Values estimated by a neural network

Calculations on the (11-2) surface of BiGaCl6 (space group Cm) with ML-r2SCAN+rVV10 yield a VBM depth below vacuum of 7.89 eV.
Calculations on the (11-3) surface of ZrSc2Co2Cu3 (space group C2/c) with ML-DFT-r2SCAN yield a workfunction of 3.84 eV.
Calculations on the (20-3) surface of Mg8Na8OTe3Se12 (space group C2) with ML-DFT-r2SCAN yield a surface energy of 0.35 J/m².
Calculations on Ru_As in arsenic(III) telluride (space group I213) with ML-r2SCAN with HSE06 band edges (remark: further charges may be stable) yield a (+/0) donor level above the valence band of 0.32 eV.
Calculations on Pt alloyed with Pb (T = 450 K) with ML-DFT-r2SCAN yield a free energy of grain boundary segregation of -0.61 eV.
Calculations on Sr4La2Ga3IrPd3 (space group C2/c) with ML-DFT-HSE06 yield an estimated VBM–CBM gap of 0.00 eV.
Calculations on SbPaO4 (space group R-3m) with ML-DFT-r2SCAN yield a hole effective mass m_h* of 1.10 m0.
Calculations on monolayer phosphorene supported on Pd(111) with ML-r2SCAN+rVV10 with HSE06 band edges (remark: this method failed a lab check) yield a Schottky barrier to the conduction band of 0.50 eV.
Calculations on ZrPd16Au8Zn11In12 (space group P-3m1) with ML-DFT-r2SCAN yield a shear elastic modulus of 24.1 GPa.
Calculations on Si18GePbO40 (space group P-1) with ML-DFT-r2SCAN yield an estimated VBM–CBM gap of 3.09 eV.
With an ML model of a learned potential, we obtain for amorphous silicon yttrium oxynitride (Y/(Si+Y) = 0.15, N/(N+O) = 0.38) a mass density of 3.05 g/cm^3.
Calculations on Ga2Si3Te5Se6 (space group I222) with ML-r2SCAN and r2SCAN+rVV10 yield a total (electronic + ionic) dielectric constant of 10.1.
With ML-r2SCAN+rVV10 with HSE06 band edges, we obtain for trigonal HfTe2(0001)/cubic CsH(100) (remark: this method failed a lab check) a Schottky barrier to the conduction band of 2.87 eV.
Calculations on Zr4V3Cr3Mo2 (space group P1) with ML-DFT-r2SCAN yield a bulk elastic modulus of 119 GPa.
With ML-r2SCAN+rVV10 with HSE06 band edges, we obtain for Cr(110) on La2SiO5(100) (X1 oxyorthosilicate structure) a Schottky barrier to the conduction band of 2.02 eV.
Calculations on the junction between InxGa1−xAs (x = 0.75) and In0.125Al0.6875Ga0.1875Sb, coherently strained to (001)-oriented InP with ML-HSE06 + SOC (remark: this method failed a lab check) yield a ΔE_v (In0.75Ga0.25As relative to In0.125Al0.6875Ga0.1875Sb) of -0.57 eV.